These notes report only estimates from a machine-learned model of what the named methods would give, not calculations or measurements. Some random noise has been added.

The predicted trap binding energy (last interstitial only, all species neutral, positive if trapped) for a single Mo interstitial attached to a monovacancy with three B substituted in its first shell in diamond cubic Si (Fd-3m), using ML-DFT-HSE06, is 3.36 eV.
The complex binding energy (neutral pair from neutral constituents, > 0 is attractive) for interstitial Mo next to interstitial Zr in diamond-cubic Ge (Fd-3m), according to ML-DFT-HSE06, is 1.7 eV.
Property: E$_{b}$ (> 0 is attractive) for neutral pair from neutral constituents; system: interstitial Mo next to interstitial Mo in diamond cubic Si (Fd-3m); ML-DFT-HSE06 value: 0.98 eV.
Estimated cluster binding energy (isolated neutral vacancy and dopants minus the neutral cluster) for a dopant-vacancy complex of composition B2Ge2V in silicon (ML-DFT-HSE06): 2.5 eV.
The value we adopt for the ML-DFT-HSE06 interstitial binding energy (relative to the existing neutral cluster and a distant neutral interstitial, positive if bound) of an extra Cr atom between lattice sites added to a monovacancy with four Al substituted in its first shell in diamond-cubic Ge is 2.18 eV.
For a system consisting of a Cu_Ge-Cr_Ge pair in α-germanium, the ML-DFT-HSE06 E_b (neutral pair from neutral constituents, energy cost of separating the pair) is 0.6 eV.
The ML-DFT-HSE06 value of the binding energy (positive if they attract) (between neutral defects) for the Si–O complex (Si$_{Ge}$–O$_{i}$) in diamond-cubic Ge (#227) is about 1.00 eV.
ML-DFT-HSE06 binding energy (positive if they attract) (between neutral defects) for the complex formed by an indium atom occupying a germanium lattice site and a hafnium interstitial in zinc-blende GeSi (No. 216, alloy with ordered site occupancy): about 2.1 eV.
What does ML-DFT-HSE06 give for the E$_{bind}$ (neutral defects, energy cost of separating the pair) of the complex formed by Si-site Ta and N at an interstitial site in zinc-blende Si$_{0.5}$Ge$_{0.5}$ (F$\bar{4}$3m, No. 216, chemically ordered alloy)? 2.49 eV.
ML-DFT-HSE06 association energy for neutral defects (isolated defects minus complex) for the Sc–Nb complex (Sc<sub>i</sub>–Nb<sub>i</sub>) in zinc-blende SiGe (alloy in an ordered configuration): about 1.67 eV.
The short answer is that the ML-DFT-HSE06 binding energy (positive if they attract) (between neutral defects) for Re on a lattice site adjacent to Ga on a lattice site in Ge is about 0.13 eV.
The binding energy (positive if they attract) (between neutral defects) for a Pd–S defect pair (Pd$_\text{i}$–S$_\text{Ge}$) in Ge, according to ML-DFT-HSE06, is about 0.8 eV.
Note on the (Mn_i + O_Ge) complex in zincblende SiGe (long-range-ordered alloy): binding energy of the complex (positive means attraction) for neutral defects with ML-DFT-HSE06 is about 2.4 eV.
For Mg on Si's site next to interstitial N in zinc-blende SiGe (F-43m, an ordered alloy), the E_bind (energy cost of separating the pair) for neutral defects at the ML-DFT-HSE06 level of theory is 1.5 eV.
For the pair binding energy (neutral defects, energy released on pairing) for the Ag_Si-O_Si associate in zincblende Si0.5Ge0.5 (ordered arrangement of the alloy atoms), the ML-DFT-HSE06 value is 1.35 eV.
Question: For a vacancy with three In and one Te on neighbouring lattice sites in diamond cubic Si (Fd-3m) (remark: all defects neutral), what is the cumulative binding energy in ML-DFT-HSE06? Answer: 7.89 eV.
The ML-DFT-HSE06 value of the E_bind (positive = bound) for neutral defects for the aluminum-lithium pair (Al_Ge–Li_Ge) in zinc-blende SiGe (#216, atomically ordered alloy) is 0.8 eV.
